Throughout this document, values are a machine-learned model's estimates of what the named functional would produce, not calculations or measurements. Some random noise has been added.

Question: For Cu(111) deposited over O at a coverage of 1/3 ML on MoSi-ended A15-type Mo3Si(001) (remark: this method has passed no lab check, and failed one on pairs that react), what is the interfacial work of separation (both surfaces relaxed, impurity retained by the one that binds it more strongly) in surrogate r2SCAN+rVV10? Answer: 1.9 J/m2.
Based on surrogate r2SCAN, the relaxed work of adhesion for the Mo(110)/LaAlO3(10-14) (rhombohedral perovskite structure) junction incorporating Ti at 7.4 atoms per nm² (remark: not checked against measurements) is estimated at about 1.9 J/m².
The table lists the surrogate r2SCAN+rVV10 interfacial work of separation (both surfaces relaxed, impurity retained by the one that binds it more strongly) for Ta(110) bonded to bixbyite-type Sc2O3(110) with 4.4 atoms of B per square nanometre in between (remark: this method failed a lab check: a work of adhesion's change between two substrates) as 1.9 J/m².
As for the Ce(111)/TiSi2(111) (C54 structure) junction incorporating C at a dose of 1.3e15 cm^-2 (remark: this method has passed no lab check, and failed one on pairs that react), the relaxed film-substrate work of separation with surrogate r2SCAN+rVV10 comes out at 1.5 J/m2.
Note that the surrogate r2SCAN+rVV10 relaxed film-substrate work of separation for an interface holding 4.1 atoms of C per square nanometre between In(101) and Sr-ended SrVO3(001) (cubic perovskite structure) (remark: this method has passed no lab check, and failed one on pairs that react) is about 0.3 J/m2.
We report the surrogate r2SCAN+rVV10 relaxed work of separation (impurity left on the energetically preferred surface) for Ir(111) on OsB2(210) (ruthenium diboride structure) with H at a coverage of 0.92 ML between them (remark: this method has passed no lab check, and failed one on pairs that react) as 2.0 J/m².
For Al3Sc(111) on PtCoO2(01-12) (delafossite structure) with an amount of C equivalent to 0.56 ML trapped beneath the film (remark: this method has passed no lab check, and failed one on pairs that react), the interfacial work of separation (both surfaces relaxed, impurity retained by the one that binds it more strongly) expected from surrogate r2SCAN+rVV10 is 1.6 J/m2.
The relaxed adhesion energy (work per area to split the interface, minimized over which surface keeps the impurity) that surrogate r2SCAN assigns to the La(111)-on-Ti-ended aluminium diboride-type TiB2(0001) interface carrying 10.5 H atoms per square nanometre (remark: not checked against measurements) is 1.38 J/m².
The surrogate r2SCAN data give the impurity-modified work of separation for an overlayer of Au(111) on Ti-ended PbTiO3(100) (tetragonal perovskite structure) with Mg at a dose of 4.6e14 cm^-2 at the buried interface (remark: not checked against measurements) as about 1.7 J/m2.
As for Nb(110) in contact with rock salt-type TiN(110) across an interface containing Al at 11.3 atoms per nm² (remark: not checked against measurements), the separation energy per unit area (after relaxation, impurity kept on the side that minimizes the energy) with surrogate r2SCAN comes out at about 2.84 J/m2.
In the case of Pd(111) bonded to ZrO2(001) (tetragonal zirconia structure) with 10.3 atoms/nm² of O in between (remark: this method failed a lab check: a work of adhesion's change between two substrates), the interfacial work of separation (both surfaces relaxed, impurity retained by the one that binds it more strongly) from surrogate r2SCAN+rVV10 is 1.0 J/m².
If you need the relaxed interfacial work of separation for an interface holding an amount of B equivalent to 0.75 ML between Y(0001) and rock salt-type MgO(001) (remark: not checked against measurements), surrogate r2SCAN gives 0.6 J/m2.
With the surrogate r2SCAN functional, the impurity-modified work of separation for the Os(0001)/B-ended aluminium diboride-type ScB2(0001) stack with N at a dose of 1.2e15 cm^-2 between the layers (remark: not checked against measurements) works out to 1.3 J/m2.
[surrogate r2SCAN] The work of separation (relaxed, with the impurity staying on whichever surface gives the lower energy) for the Cu(111)/MoB2(10-14) (rhombohedral MoB2 structure) junction incorporating 2.9e14 atoms/cm² of C (remark: not checked against measurements) is 2.2 J/m2.
